# Surrogate-model predictions (not calculations)

We ran ML-r2SCAN+rVV10 on Cd4Te5 (P-3m1) and found that its S-wave velocity VS is 1.47 km/s.
When SSe (Fm-3m) is calculated with ML-r2SCAN+rVV10, the S-wave velocity VS is 1.77 km/s.
We ran ML-r²SCAN on Sr8CaMg7Zn8O24 (Cmm2) and found that its S-wave velocity VS is 3.32 km/s.
When HfNb2Cu (P4/mmm) is calculated with ML-r²SCAN, the S-wave velocity VS is 2.03 km/s.
We ran ML-r²SCAN on Mg3Zn2Ga (Cmmm) and found that its S-wave velocity VS is 2.28 km/s.
We ran ML-r²SCAN on ZrCr6Au4 (R-3m) and found that its S-wave velocity VS is 2.07 km/s.
When Fe6Co2Ir2PtRh8 (P-3m1) is calculated with ML-r²SCAN, the S-wave velocity VS is 2.91 km/s.
We ran ML-r2SCAN+rVV10 on Cr(ClO4)2 (I4/mmm) and found that its S-wave velocity VS is 2.21 km/s.
We ran ML-r²SCAN on SrLaZn10 (Pmmm) and found that its S-wave velocity VS is 2.43 km/s.
We ran ML-r2SCAN+rVV10 on GdGaTeS2 (Cmc21) and found that its S-wave velocity VS is 1.88 km/s.
When HfNbNi2 (P-1) is calculated with ML-r²SCAN, the S-wave velocity VS is 2.18 km/s.
When CaLa5Pd2Au2 (R-3m) is calculated with ML-r²SCAN, the S-wave velocity VS is 1.35 km/s.
When LaCuAl2Si (I4mm) is calculated with ML-r²SCAN, the S-wave velocity VS is 3.46 km/s.
We ran ML-r²SCAN on Al2Zn2B (P4_2/nmc) and found that its S-wave velocity VS is 3.61 km/s.
We ran ML-r²SCAN on Zr6RuSn2 (P-62m) and found that its S-wave velocity VS is 2.62 km/s.
When MgGe(BO3)2 (R-3) is calculated with ML-r2SCAN+U, the S-wave velocity VS is 5.16 km/s.
We ran ML-r2SCAN+U+rVV10 on C2H9CoNO7Sb2 (P-1) and found that its S-wave velocity VS is 2.04 km/s.
We ran ML-r²SCAN on La5MgNbNi6 (P2_1/c) and found that its S-wave velocity VS is 1.60 km/s.
We ran ML-r²SCAN on LaTl2Au6 (C2/m) and found that its S-wave velocity VS is 1.033 km/s.
When Zr2Ag2GeSiP2 (Amm2) is calculated with ML-r²SCAN, the S-wave velocity VS is 3.13 km/s.
We ran ML-r2SCAN+U on (PH4)2NaCrCl6 (P-1) and found that its S-wave velocity VS is 1.83 km/s.
When Zr2MoW (P4/mmm) is calculated with ML-r²SCAN, the S-wave velocity VS is 1.89 km/s.
When BiPd2Te3 (R3m) is calculated with ML-r²SCAN, the S-wave velocity VS is 1.43 km/s.
We ran ML-r2SCAN+rVV10 on Se12H6Li2O4 (Immm) and found that its S-wave velocity VS is 1.58 km/s.